Machine-learning estimates, not calculations

When W(111) (Im-3m) grown on cubic ZnS(100) is calculated with estimated r²SCAN+rVV10 (remark: this method failed a lab check: work of separation), the work of separation is 2.3 J/m².

When cubic ScNi2(100) grown on cubic ZrN(100) is calculated with estimated r²SCAN+rVV10, the work of separation is 2.6 J/m².

We ran estimated r²SCAN+rVV10 on rhombohedral SbI3(01-12) grown on trigonal CaZn2P2(10-11) and found that its work of separation is 0.3 J/m².

We ran estimated r²SCAN+rVV10 on Cc Cu2GeSe3(010) on Pnma YCrO3(001) and found that its work of separation is 1.2 J/m².

We ran estimated r²SCAN+rVV10 on cubic LaPb3(100) grown on monoclinic Ba3As14(010) (remark: this method failed a lab check: work of separation) and found that its work of separation is 0.8 J/m².

When cubic ZnAl2O4(110) grown on tetragonal BaTiO3(110) is calculated with estimated r²SCAN+rVV10, the work of separation is 2.8 J/m².

We ran estimated r²SCAN+rVV10 on Ag(001) on fluorite-type SrF2(110) (remark: this method failed a lab check: a work of adhesion's change between two substrates) and found that its work of separation is 0.5 J/m².

We ran estimated r²SCAN+rVV10 on cubic NbC(100) grown on hexagonal AlN(10-10) (remark: this method failed a lab check: work of separation) and found that its work of separation is 1.7 J/m².

We ran estimated r²SCAN+rVV10 on Na(110) on rhombohedral MoB2-type MoB2(10−14) (remark: this method has passed no lab check, and failed one on pairs that react) and found that its work of separation is 1.6 J/m².

We ran estimated r²SCAN+rVV10 on hexagonal Be(10-10) grown on hexagonal LaBr3(11-20) (remark: this method failed a lab check: work of separation) and found that its work of separation is 0.4 J/m².

When cubic TiPtSn(100) grown on tetragonal GeO2(100) is calculated with estimated r²SCAN+rVV10, the work of separation is 0.8 J/m².

When Ce(111) on δ-MoN-type MoN(0001) is calculated with estimated r²SCAN+rVV10 (remark: this method has passed no lab check, and failed one on pairs that react), the work of separation is 4.1 J/m².

When I41/amd YSi2(103) on P42/mnm GeO2(100) is calculated with estimated r²SCAN+rVV10 (remark: this method failed a lab check: work of separation), the work of separation is 0.9 J/m².

We ran estimated r²SCAN+rVV10 on cubic Ca(100) grown on cubic BP(100) (remark: this method failed a lab check: work of separation) and found that its work of separation is 3 J/m².

When cubic TiC(100) grown on rhombohedral Zr3O(11-23) is calculated with estimated r²SCAN+rVV10, the work of separation is 3.7 J/m².

When trigonal CaZn2P2(0001) grown on hexagonal MgMoN2(10-10) is calculated with estimated r²SCAN+rVV10, the work of separation is 1.3 J/m².